# Output of a DFT surrogate for possibly hypothetical materials (not first-principles results)

formula & method & interfacial energy σ [J/m^2] \\
\hline
interface between Ti$_{2}$In$_{5}$ and ZnSe(001) & ML-r2SCAN & 0.43 \\
interface between TiIr and CdTe(001) & ML-r2SCAN & 0.81 \\